A fitted model's guesses for possibly hypothetical materials:

Within ML-r2SCAN meta-GGA, a CoSn₂/GaN(101̄0) stack is found to have an areal energy density of the interface of 1.4 J/m^2.

a Ti₅Si₃/AlGaAs₂(001) stack was studied in ML-r2SCAN meta-GGA, where its areal energy density of the interface equals 0.6 J/m^2.

Within ML-r2SCAN meta-GGA, a HfRh/diamond(111) stack is found to have an areal energy density of the interface of 2.7 J/m^2.

Within ML-r2SCAN meta-GGA, an YPt₃/diamond(110) stack is found to have an areal energy density of the interface of 4.4 J/m^2.

a Zr₃Si₂/3C-SiC(110) stack was studied in ML-r2SCAN meta-GGA, where its areal energy density of the interface equals 2.1 J/m^2.

Within ML-r2SCAN meta-GGA, a RuO₂/AlP(110) stack is found to have an areal energy density of the interface of -4.6 J/m^2.

Within ML-r2SCAN meta-GGA, a ZrW₂/GaSb(100) stack is found to have an areal energy density of the interface of 0.5 J/m^2.

a RhGa/Si(100) stack, with interfacial Pt was studied in ML-r2SCAN meta-GGA, where its areal energy density of the interface equals 0.2 J/m^2.

ZrCu5 on BeTe(001) was studied in ML-r2SCAN meta-GGA, where its areal energy density of the interface equals 0.6 J/m^2.

Within ML-r2SCAN meta-GGA, an Ir/3C-SiC(110) stack is found to have an areal energy density of the interface of 1.4 J/m^2.

a ZrNi₂Ga/BAs(001) stack was studied in ML-r2SCAN meta-GGA, where its areal energy density of the interface equals 0.5 J/m^2.

Within ML-r2SCAN meta-GGA, a BeCu/GaAs(100) stack is found to have an areal energy density of the interface of 1.4 J/m^2.